Machine-learning estimates for real and hypothetical materials (not simulated directly).

According to ML-DFT-r2SCAN, Co<sub>3</sub>Ga<sub>2</sub>Ta<sub>5</sub>Zr<sub>12</sub> in Imma has an elastic stiffness constant C<sub>11</sub> of 191 GPa.

According to ML-DFT-r2SCAN, SnPd<sub>4</sub>SrSb<sub>2</sub> in P4/mmm has an elastic stiffness constant C<sub>44</sub> of 25.8 GPa.

According to ML-DFT-r2SCAN, LaNaP<sub>4</sub>O<sub>12</sub> in P-1 has a conduction-band density-of-states effective mass of 29 m₀.

According to ML-DFT-r2SCAN, AlSc<sub>15</sub> in Amm2 has an E<sub>coh</sub> per atom of 4.00 eV per atom.

According to ML-r2SCAN + spin-orbit coupling, Hf5H7C5N13 in P21 has a SOC-induced valence-band spin splitting of 5.09 meV.

According to ML-DFT-r2SCAN, Ga<sub>4</sub>AuCoY<sub>2</sub> in Amm2 has an elastic stiffness constant C<sub>44</sub> of 47.5 GPa.

At the ML-r2SCAN + spin-orbit coupling level, MgSr<sub>3</sub>Ba<sub>4</sub>K<sub>3</sub>FrTe<sub>12</sub> in P2<sub>1</sub> shows a conduction-band spin-splitting constant α of 0.1178 eV Å.

At the ML-r2SCAN+U level, MnBa<sub>2</sub>O<sub>3</sub> in Cc (at 300 K) shows a κ<sub>ph</sub> ∥ c of 1.73 W/m·K.

At the ML-r2SCAN+rVV10 level, La<sub>2</sub>SnSb<sub>2</sub>Te<sub>3</sub> in Cmcm shows a magnetic moment of 0.000 Bohr magnetons per atom.

According to ML-r2SCAN+rVV10 with HSE06 band edges, P41212 SiO2(100) on Fd-3m CoAl2O4(100) has a conduction band offset ΔE<sub>c</sub> (positive if lower in CoAl<sub>2</sub>O<sub>4</sub>) of 0.64 eV.

According to ML-DFT-r2SCAN, Sr3LaRhO6 in R-3c (at 300 K) has a phonon thermal conductivity of 3.8 W/m·K.

According to ML-DFT-r2SCAN, BaYPt2Ga2 in P-3m1 has a solar-weighted absorptance of an optically thick sample of 40.2 %.

At the ML-r2SCAN+rVV10 level, Cu<sub>2</sub>SnAu in Cmmm shows a cell volume per atom of 16.2 Å^3/atom.

At the ML-DFT-r2SCAN level, InYBa<sub>2</sub>O in Amm2 shows a density of states at the Fermi level of 0.293 per eV per atom.

At the ML-r2SCAN+rVV10 level, Rb3Cu3Ta2S8 in C2/c shows a hole density-of-states effective mass of 6.0 m₀.

According to ML-DFT-r2SCAN, TiIr4Zn2Sn in P4/mmm has an ε<sub>2</sub> at 1.5 eV excluding the intraband (Drude) term of 22.5.